F$_2$ — ML-estimated band gap: 3.22 eV
Tm$_2$Al$_4$Si$_2$Ni — ML-estimated C11: 175 GPa
Ni0.1In0.9As — ML-estimated band gap: 0.70 eV
CsCrSn$_2$Se$_6$ — ML-estimated band gap: 0.81 eV